Machine-learning estimates (not first-principles results).

When the Ni–Zn antisite pair in Ni4IrZn3 in Pmma, No. 51 (charge: 0) is calculated with ML-DFT (r2SCAN), the energy cost of swapping two nearby atoms is 0.00 eV.

We ran ML-DFT (r2SCAN) on the Ni–Co antisite pair in CoNi3Ge4 in Pm, No. 6 (charge: 0) and found that its energy cost of swapping two nearby atoms is 0.11 eV.

When the Co–Ir antisite pair in Th8Co3IrO4 in R-3m, No. 166 (charge: 0) is calculated with ML-r2SCAN+rVV10, the energy cost of swapping two nearby atoms is -0.16 eV.

We ran ML-DFT (r2SCAN) on the Ni–Al antisite pair in LaAl7Ni4Pt5 in Amm2, No. 38 (charge: 0) and found that its energy cost of swapping two nearby atoms is 1.26 eV.

When the Sr–La antisite pair in Sr3La5O15 in P4/mbm, No. 127 (charge: 0) is calculated with ML-DFT (r2SCAN), the energy cost of swapping two nearby atoms is 0.26 eV.

When the Al–Pd antisite pair in LaPd2Al20 in Fd-3m, No. 227 (charge: 0) is calculated with ML-DFT (r2SCAN), the energy cost of swapping two nearby atoms is 1.13 eV.

We ran ML-r2SCAN+U on Na and Fe on each other's sites in Na3FeO3 in P21/c (charge: 0) and found that its energy cost of swapping two nearby atoms is 1.81 eV.

When Ge and La on each other's sites in La6Ge2PS3 in C2/m (charge: 0) is calculated with ML-r2SCAN+rVV10, the energy cost of swapping two nearby atoms is 7.59 eV.

We ran ML-DFT (r2SCAN) on the Pt–Mg antisite pair in Y2PtMg3 in P6/mmm, No. 191 (charge: 0) and found that its energy cost of swapping two nearby atoms is 1.19 eV.

When the As–Tb antisite pair in TbAsPd in Pnma, No. 62 (charge: 0) is calculated with ML-DFT (r2SCAN), the energy cost of swapping two nearby atoms is 5.16 eV.

When the Fe–Ta antisite pair in iron(III) tantalate (FeTaO4) in Pnna, No. 52 (charge: 0) is calculated with ML-DFT (r2SCAN), the energy cost of swapping two nearby atoms is 1.20 eV.

When the Ga–Ti antisite pair in Ti2GaN in P63/mmc, No. 194 (charge: 0) is calculated with ML-DFT (r2SCAN), the energy cost of swapping two nearby atoms is 4.03 eV.